Machine-learning estimates, not calculations

Q: What does surrogate HSE06 give for one S atom in place of a host O atom and Y substituting for Hf side by side in monoclinic HfO2 (P21/c)?
A: The binding energy for S_O(+2) + Y_Hf(-1) → S_O–Y_Hf(+1) is 0.74 eV.

Q: What does ML-HSE06 give for magnesium replacing a gallium atom paired with a Fe_i interstitial in beta-Ga2O3 (C2/m)?
A: The binding energy (attraction positive) for Mg_Ga(-1) + Fe_i(0) → Mg_Ga–Fe_i(-1) is 0.25 eV.

Task: estimate the estimated HSE06 result for a nearest-neighbor pair of a carbon atom at an interstitial site and gallium substituting for silicon in zircon, ZrSiO4.
Answer: neutral binding energy 3.59 eV

Q: What does ML-predicted HSE06 give for an interstitial O atom with a single N atom replacing O as its nearest neighbour in α-quartz SiO2?
A: The binding energy (positive if they attract) (N_O(-1) + O_i(0) → N_O–O_i(-1)) is 1.98 eV.

Q: What does estimated HSE06 give for scandium in place of one tungsten atom beside potassium on the tungsten site in 2H-WSe2?
A: The complex binding energy, K_W(+1) + Sc_W(0) → K_W–Sc_W(+1) is 1.71 eV.

Q: What does ML-predicted HSE06 give for the 1NN complex of interstitial F with a single P atom replacing Y in cubic Y2O3 (Ia-3)?
A: The energy released by the reaction P_Y(+2) + F_i(-1) → P_Y–F_i(+1) is 1.01 eV.

Task: estimate the ML-predicted HSE06 result for a La_Si substitution paired with a vacancy on the silicon site in hafnon, HfSiO4.
Answer: complex binding energy for total charge -5 -0.46 eV

Q: What does ML-HSE06 give for the nearest-neighbour configuration of a single Si vacancy and the Nb_Si substitutional defect in zinc-blende SiGe (an ordered alloy)?
A: The binding energy (positive if they attract) (Nb_Si(0) + v_Si(-1) → Nb_Si–v_Si(-1)) is 0.75 eV.

Q: What does ML-HSE06 give for the Na-on-W substitution as a nearest neighbour of Lu substituting for W in bulk 2H-WS2?
A: The binding energy (positive if they attract) (Fermi level at mid-gap) is 0.24 eV.

Task: estimate the ML-predicted HSE06 result for substitutional Ag on the Si sublattice paired with a Ge atom occupying a Si site in diamond cubic Si (Fd-3m).
Answer: binding energy (positive if they attract) (Ag_Si(+1) + Ge_Si(0) → Ag_Si–Ge_Si(+1)) 0.14 eV

Q: What does ML-HSE06 give for silver in place of one gallium atom next to an extra, interstitial lithium atom in wurtzite GaN?
A: The fixed-charge binding energy (q = -1) is 1.43 eV.

Task: estimate the estimated HSE06 result for substitutional Si on the Ga site with substitutional Ta on the Ga site as its nearest neighbour in InGaZnO4 (P2/m) (an ordered alloy).
Answer: Fermi-level-dependent binding energy at the valence band's top -0.41 eV